## iron chloride Fe₅Cl₃ [#139], (110) facet
ML-r2SCAN meta-GGA results
surface energy per unit area: 0.15 J m⁻²

## monolayer WSe2 on TiS2
ML-r2SCAN+rVV10 results
work of adhesion W_adh for rigid separation: 0.31 J m⁻²

## cubic Th(110) on cubic PbS(110)
ML-r2SCAN+rVV10 with HSE06 band edges results
remark: this method failed a lab check
electron barrier height: -0.14 eV

## ordered Mg₀.₂₅Cd₀.₇₅Te [#38], neutral Te vacancy defect, Te-rich
ML-r2SCAN+rVV10 results
formation energy: 2.89 eV

## sodium manganese oxide NaMnO [#139]
ML-r2SCAN+U results
bulk modulus B: 62 GPa

## Sr-Pd-Sn compound SrPdSn [#189], neutral Sn vacancy defect, Sn-rich
ML-r2SCAN meta-GGA results
formation energy: 1.79 eV

## W₄Zr₄Si₈Sb₄O₃S [#99], (001) facet
ML-r2SCAN meta-GGA results
surface energy per unit area: 0.25 J m⁻²

## ZnRaOS [#36]
ML-r2SCAN meta-GGA results
remark: without LO-TO splitting
highest phonon wavenumber at q = 0 (without LO–TO splitting): 538 1/cm

## CsPd(SO4)2 [P-1]
ML-r2SCAN meta-GGA results
optical dielectric constant: 4.59

## potassium sodium protactinium fluoride K₃Na₃Pa₂F₁₆ [#143], at 300 K
ML-r2SCAN meta-GGA results
kL (no isotope scattering): 0.81 W/mK

## calcium zirconate (CaZrO₃) [#62], migration of the Ca vacancy, ion charge: 2, path: the easiest
ML-r2SCAN on a learned potential's paths results
Em: 2.88 eV

## nickel zinc cadmium oxide NiZn₈Cd₇O₁₆ [#12], (312̄) facet
ML-r2SCAN meta-GGA results
ionization energy: 4.48 eV

## Ba₃VH₁₈C₂F₃ [#2]
ML-r2SCAN+rVV10 results
hole effective mass: 26.6 m0

## BiScO₃/PbTi₀.₇₅Ge₀.₂₅O₃ interface grown on LaAlO₃(001)
an ML model of a dielectric-dependent hybrid + spin-orbit coupling results
remark: this method failed a lab check
barrier height for electrons going from BiScO₃ to PbTi₀.₇₅Ge₀.₂₅O₃: -0.97 eV

## Rh2O3(II)-type gallium oxide, interstitial Li atom
ML-r2SCAN with HSE06 band edges results
remark: further charges may be stable
charge-state transition level (+1/0) referenced to the VBM: 4.31 eV

## Y2Ge2O7 [Fd-3m], N on Ge's site
an ML model of the study of a defect (r2SCAN, against HSE06's band edges) results
remark: further charges may be stable
ΔHf of the defect at EF = E_VBM + Eg/2 in its most favorable growth limit: 6.73 eV